To the reader: each result here is what a machine-learned model estimates the named functional would give, not a calculation or measurement. Some random noise has been added.

The surrogate r2SCAN+rVV10 data give the relaxed adhesion energy (work per area to split the interface, minimized over which surface keeps the impurity) for the Ru(0001)/Zr-ended CaZrO3(010) (orthorhombic perovskite structure) interface after the addition of 10.4 atoms of B per square nanometre (remark: this method failed a lab check: a work of adhesion's change between two substrates) as 2.9 J/m2.
Estimated neutral-pair binding energy for Nb occupying one Ca site directly beside one Re atom in place of a host Ca atom in fluorite CaF2 (surrogate HSE06): about -0.2 eV.
Going by surrogate HSE06, the interstitial trapping energy (energy before capture minus energy after, neutral charge states throughout) for one Mo atom in an interstitial position added to the vacancy-centred C2V cluster in silicon should be 3.7 eV.
Next is a layer of Ag(111) on a substrate of tugarinovite-type MoO2(-101) with Al at an areal density of 12.0 nm^-2 sandwiched between them (remark: not checked against measurements), where surrogate r2SCAN puts the relaxed separation work (lower of the values for leaving the impurity on the film or on the substrate) at 1.6 J/m².
Entry for the defect in silicon made by adding a single vanadium interstitial to a vacancy with four Te on neighbouring lattice sites: surrogate HSE06 interstitial trapping energy (energy before capture minus energy after, neutral charge states throughout) = 0.4 eV.
In the case of Sc(0001) deposited over 3.1 atoms of Cl per square nanometre on MgAl2O4(001) (spinel structure) (remark: not checked against measurements), the interfacial work of separation (both surfaces relaxed, impurity retained by the one that binds it more strongly) from surrogate r2SCAN is about 0.0 J/m².
With surrogate HSE06, the trapping energy (energy released when the neutral cluster binds one more neutral interstitial) for the defect in Ge (Fd-3m) made by adding the S_i defect to a monovacancy with two Sn substituted in its first shell is 2.7 eV.
For a system consisting of a single Al interstitial located at the Si(111)/VIr (relaxed from COD 2310206) boundary (remark: an idealized interface), the surrogate r2SCAN dopant segregation energy is about -1.85 eV.
The table lists the surrogate r2SCAN interface segregation energy (lowest-energy interface site minus semiconductor bulk site) for a substitutional As atom at the junction of Pt and Si(111) (remark: an idealized interface) as -0.60 eV.
The interface segregation energy (referenced to the dopant inside the semiconductor, negative if the best interface site attracts it) obtained with surrogate r2SCAN for the Ge_Si substitutional defect at the buried interface of Mo (bcc)-covered Si(110) (remark: an idealized interface) is -0.07 eV.
Applied to Ga at a site normally held by Si where Lu (hcp) meets Si(001) (remark: an idealized interface), surrogate r2SCAN gives the segregation energy as -1.0 eV.
Surrogate HSE06 | the complex formed when the Ru_i defect joins the dopant-decorated vacancy SV in Si (remark: all defects neutral) | binding energy of the added interstitial | 3.17 eV
